Approximate values from a learned model (not calculations):

PbZrO3/Ba0.5Pb0.5Hf0.25Sn0.75O3 on Ba0.5Pb0.5SnO3(001) | an ML model of a dielectric-dependent hybrid + SOC (remark: this method failed a lab check) | VBM of the first layer relative to the second layer 0.78 eV
orthorhombic YZn$_{4}$As$_{2}$Ru$_{4}$Pt in Pmn2$_{1}$, orthorhombic | ML-r2SCAN meta-GGA | Drude plasma frequency 2.86 eV
FrYS2 in R-3m | ML-r²SCAN+rVV10 | estimated band gap 2.45 eV
amorphous Hf64Ti21Al15 oxide | ML-r2SCAN meta-GGA (remark: a learned potential made the glass) | static k value 19.3